Estimated by a model fitted to DFT

We ran ML-estimated r²SCAN+rVV10 on Zr(0001) in contact with CaF2(111) (fluorite structure) (remark: this method failed a lab check: a work of adhesion's change between two substrates) and found that its separation work is 0.78 J m⁻².

When rhombohedral RbHoSe2(10-14) deposited on tetragonal CuGaS2(101) is calculated with ML-estimated r²SCAN+rVV10, the ideal work of separation (W_sep) is 0.6 J m⁻².

When Pnma HfSi(210) on I4/mmm In(110) is calculated with ML-estimated r²SCAN+rVV10, the ideal work of separation (W_sep) is 1.48 J m⁻².

We ran ML-estimated r²SCAN+rVV10 on trigonal Ti2O(10-10) deposited on orthorhombic SrZnO2(001) (remark: this method failed a lab check: work of separation) and found that its ideal work of separation (W_sep) is 3.96 J m⁻².

When hexagonal C(0001) deposited on A15 Nb3Au(111) is calculated with ML-estimated r²SCAN+rVV10, the ideal work of separation (W_sep) is 1.16 J m⁻².

We ran ML-estimated r²SCAN+rVV10 on Ca(111) in contact with Si-terminated Mo3Si(110) (A15 structure) (remark: this method has passed no lab check, and failed one on pairs that react) and found that its separation work is 2.41 J m⁻².

We ran ML-estimated r²SCAN+rVV10 on rhombohedral B6P(0001) deposited on trigonal Sm2O2S(0001) and found that its ideal work of separation (W_sep) is 2.41 J m⁻².

We ran ML-estimated r²SCAN+rVV10 on Bi(0001) in contact with LaInO3(001) (orthorhombic perovskite structure) (remark: this method failed a lab check: a work of adhesion's change between two substrates) and found that its separation work is 0.48 J m⁻².